Estimates for ideal, clean interfaces

{"compound": "Pmmn Cu3Al(021) on Pmn21 Cu2CdSiSe4(010)", "method": "ML-estimated r2SCAN+rVV10", "remark": "this method failed a lab check: work of separation", "interfacial work of separation [J/m2]": 1.03}
{"compound": "Cmmm BiTi8O7(010)/Fm-3m BaO(100)", "method": "ML-estimated r2SCAN+rVV10", "remark": "this method failed a lab check: work of separation", "interfacial work of separation [J/m2]": 1.04}
{"compound": "Fm-3m Ir(100) on Fm-3m Au(100)", "method": "ML-estimated r2SCAN+rVV10", "interfacial work of separation [J/m2]": 3.52}
{"compound": "Im-3m Ta(100)/P4/mmm PdHg(110)", "method": "ML-estimated r2SCAN+rVV10", "interfacial work of separation [J/m2]": 3.25}
{"compound": "P63/mmc Sr(10-10) on P63/mmc Cd(10-10)", "method": "ML-estimated r2SCAN+rVV10", "interfacial work of separation [J/m2]": 1.45}
{"compound": "P63/mmc Os(10-11)/Im-3m K(100)", "method": "ML-estimated r2SCAN+rVV10", "interfacial work of separation [J/m2]": 1.38}
{"compound": "P6/mmm NdGa2(0001) on R3m InSe(0001)", "method": "ML-estimated r2SCAN+rVV10", "remark": "this method failed a lab check: work of separation", "interfacial work of separation [J/m2]": 2.04}
{"compound": "Fm-3m NbC(100)/Pnnm CaBr2(100)", "method": "ML-estimated r2SCAN+rVV10", "remark": "this method failed a lab check: work of separation", "interfacial work of separation [J/m2]": 0.34}
{"compound": "Fm-3m SrF2(111) on P63/mmc YSF(0001)", "method": "ML-estimated r2SCAN+rVV10", "interfacial work of separation [J/m2]": 0.98}
{"compound": "Pnnm PtGe2(010)/Pm-3m LaPd3(100)", "method": "ML-estimated r2SCAN+rVV10", "interfacial work of separation [J/m2]": 3.04}
{"compound": "P6/mmm YSi2(10-11)/Fd-3m LiGa(111)", "method": "ML-estimated r2SCAN+rVV10", "interfacial work of separation [J/m2]": 1.17}
{"compound": "Ce(001) on Ti-terminated Ti5Si3(0001) (Mn5Si3 structure)", "method": "ML-estimated r2SCAN+rVV10", "remark": "this method has passed no lab check, and failed one on pairs that react", "interfacial work of separation [J/m2]": 2.71}
{"compound": "P63mc PbI2(0001)/P-3m1 Mg3Sb2(10-11)", "method": "ML-estimated r2SCAN+rVV10", "interfacial work of separation [J/m2]": 0.26}
{"compound": "I4/mmm Ba3In2O6(001)/I-4 ZnIn2Se4(100)", "method": "ML-estimated r2SCAN+rVV10", "interfacial work of separation [J/m2]": 0.3}
{"compound": "P21/m ZrTe3(001)/P63/mmc InGaO3(11-20)", "method": "ML-estimated r2SCAN+rVV10", "remark": "this method failed a lab check: work of separation", "interfacial work of separation [J/m2]": 0.42}
{"compound": "P4mm BaTiO3(210)/Fm-3m Li2Se(110)", "method": "ML-estimated r2SCAN+rVV10", "interfacial work of separation [J/m2]": 0.9}